Surrogate-model predictions

{"compound": "La2Sn2O7(100) covered by BaSe(100)", "method": "estimated r²SCAN+rVV10", "ideal work of separation (W_sep) [J m⁻²]": 1.17}
{"compound": "V-terminated SrVO3(001)/Cu(001) interface", "method": "estimated r²SCAN+rVV10", "remark": "this method has passed no lab check, and failed one on pairs that react", "separation work [J m⁻²]": 1.39}
{"compound": "CuAlS2(101) covered by BaGeF6(11-20)", "method": "estimated r²SCAN+rVV10", "ideal work of separation (W_sep) [J m⁻²]": 0.41}
{"compound": "TmTl(111) covered by Hf2S(0001)", "method": "estimated r²SCAN+rVV10", "ideal work of separation (W_sep) [J m⁻²]": 2.79}
{"compound": "TiAl3(112) covered by Dy(10-11)", "method": "estimated r²SCAN+rVV10", "ideal work of separation (W_sep) [J m⁻²]": 2.53}
{"compound": "Ca-terminated CaTiO3(010)/Ru(0001) interface", "method": "estimated r²SCAN+rVV10", "remark": "this method failed a lab check: a work of adhesion's change between two substrates", "separation work [J m⁻²]": 1.11}
{"compound": "MgO2H2(0001) covered by ZrRh3(111)", "method": "estimated r²SCAN+rVV10", "remark": "this method failed a lab check: work of separation", "ideal work of separation (W_sep) [J m⁻²]": 0.95}
{"compound": "NiSi2(111)/Hf(0001) interface", "method": "estimated r²SCAN+rVV10", "remark": "this method has passed no lab check, and failed one on pairs that react", "separation work [J m⁻²]": 3.67}
{"compound": "Ta(110) covered by ZrC(100)", "method": "estimated r²SCAN+rVV10", "ideal work of separation (W_sep) [J m⁻²]": 3.6}
{"compound": "cubic CuI(110) covered by Yb3Si5(10-11)", "method": "estimated r²SCAN+rVV10", "remark": "this method failed a lab check: work of separation", "ideal work of separation (W_sep) [J m⁻²]": 0.99}
{"compound": "Ti5Si3(10-10) covered by Th(111)", "method": "estimated r²SCAN+rVV10", "ideal work of separation (W_sep) [J m⁻²]": 2.93}
{"compound": "AlAs(110) covered by Cd(10-11)", "method": "estimated r²SCAN+rVV10", "remark": "this method failed a lab check: work of separation", "ideal work of separation (W_sep) [J m⁻²]": 0.79}
{"compound": "BaF2(110) covered by K2Pt(110)", "method": "estimated r²SCAN+rVV10", "ideal work of separation (W_sep) [J m⁻²]": 0.52}
{"compound": "C2/m Pt3Si(11-1) on R-3m B13C2(0001)", "method": "estimated r²SCAN+rVV10", "ideal work of separation (W_sep) [J m⁻²]": 4.42}
{"compound": "Fm-3m PtSn2(111) on R-3m RbSmS2(10-14)", "method": "estimated r²SCAN+rVV10", "remark": "this method failed a lab check: work of separation", "ideal work of separation (W_sep) [J m⁻²]": 0.58}
{"compound": "Cmcm ZrSi2(001) on Pnma Ni2Si(100)", "method": "estimated r²SCAN+rVV10", "ideal work of separation (W_sep) [J m⁻²]": 3.6}
{"compound": "I4/mcm Cr5B3(001) on I4/mmm In(001)", "method": "estimated r²SCAN+rVV10", "ideal work of separation (W_sep) [J m⁻²]": 3.14}
{"compound": "SrSe(100) covered by BaHCl(001)", "method": "estimated r²SCAN+rVV10", "ideal work of separation (W_sep) [J m⁻²]": 0.72}
{"compound": "VB(101)/AgMg(110) interface", "method": "estimated r²SCAN+rVV10", "remark": "this method has passed no lab check, and failed one on pairs that react", "separation work [J m⁻²]": 2.46}
{"compound": "AlNbO4(001) covered by YB2(10-11)", "method": "estimated r²SCAN+rVV10", "remark": "this method failed a lab check: work of separation", "ideal work of separation (W_sep) [J m⁻²]": 1.2}
{"compound": "SrTiO3(100) covered by MgAl2O4(110)", "method": "estimated r²SCAN+rVV10", "ideal work of separation (W_sep) [J m⁻²]": 1.65}
{"compound": "Bi(01-15) covered by Tl(0001)", "method": "estimated r²SCAN+rVV10", "ideal work of separation (W_sep) [J m⁻²]": 0.69}
{"compound": "P6/mmm ThNi2(10-11) on Cmcm NiB(111)", "method": "estimated r²SCAN+rVV10", "ideal work of separation (W_sep) [J m⁻²]": 3.63}
{"compound": "CdCl2(0001) covered by Ti2AlC(0001)", "method": "estimated r²SCAN+rVV10", "remark": "this method failed a lab check: work of separation", "ideal work of separation (W_sep) [J m⁻²]": 2.23}
{"compound": "NbGe2(10-10) covered by hexagonal NbN(10-10)", "method": "estimated r²SCAN+rVV10", "ideal work of separation (W_sep) [J m⁻²]": 2.06}
{"compound": "WS2(0001) covered by hexagonal La(0001)", "method": "estimated r²SCAN+rVV10", "remark": "this method failed a lab check: work of separation", "ideal work of separation (W_sep) [J m⁻²]": 1.23}
{"compound": "La3TaO7(110) covered by TiAl(101)", "method": "estimated r²SCAN+rVV10", "remark": "this method failed a lab check: work of separation", "ideal work of separation (W_sep) [J m⁻²]": 1.58}
{"compound": "KYS2(0001) covered by Ag3PSe4(010)", "method": "estimated r²SCAN+rVV10", "ideal work of separation (W_sep) [J m⁻²]": 0.38}
{"compound": "P63/mmc Zr(10-11) on I4/mmm TiGa3(101)", "method": "estimated r²SCAN+rVV10", "ideal work of separation (W_sep) [J m⁻²]": 3.41}
{"compound": "Imm2 Cu2GeTe3(121) on I4/mcm Mo5Si3(101)", "method": "estimated r²SCAN+rVV10", "ideal work of separation (W_sep) [J m⁻²]": 2.62}
{"compound": "LaB6(111)/Cd(0001) interface", "method": "estimated r²SCAN+rVV10", "remark": "this method has passed no lab check, and failed one on pairs that react", "separation work [J m⁻²]": 0.94}
{"compound": "P6/mmm NbB2(10-11) on Pm-3m FeRh(110)", "method": "estimated r²SCAN+rVV10", "ideal work of separation (W_sep) [J m⁻²]": 4.09}